Machine-learning estimates for known or invented materials (not calculations).

Formula; Symmetry; Functional; Limiting efficiency of a 0.5-micrometre-thick solar cell based on the direct absorption spectrum [%]
AsCl3F2; I-4; ML-r2SCAN+rVV10 shifted to the HSE06 gap; 0.1
AuGe4H11O6P2; P-1; ML-r2SCAN+rVV10 shifted to the HSE06 gap; 0.0
IrCu6Br3; R-3c; ML-r2SCAN shifted to the HSE06 gap+SOC; 24.1
C8H6BrNIn2; P21; ML-r2SCAN+rVV10 shifted to the HSE06 gap; 2.1
silver protactinium oxide (AgPaO3); Cccm; ML-r2SCAN shifted to the HSE06 gap; 0.2
magnesium tin oxide (Mg6Sn7O20); P-1; ML-r2SCAN shifted to the HSE06 gap; 0.1
pyrochlore cadmium niobate; -; ML-r2SCAN shifted to the HSE06 gap; 0.1
cesium thallium chromium sulfide (CsTlCrS3); P-1; ML-r2SCAN+rVV10 shifted to the HSE06 gap; 22.2
Au2Cu5S10Te2V; P-1; ML-r2SCAN+rVV10 shifted to the HSE06 gap; 25.7
SrAlF5; P212121; ML-r2SCAN shifted to the HSE06 gap; 0.0
indium gallium antimonide (In3GaSb4); I-42m; ML-r2SCAN+rVV10 shifted to the HSE06 gap; 12.5
CaAl12O19 (calcium hexaluminate); P63mc; ML-r2SCAN shifted to the HSE06 gap; 0.0